Estimates from a network trained on simulations for possibly hypothetical materials (not simulated directly)

When La2MgPdO6 in R-3 (at 300 K) is calculated with ML-r2SCAN, the κ$_L$ (isotopically pure) is 2.0 W m-1 K-1.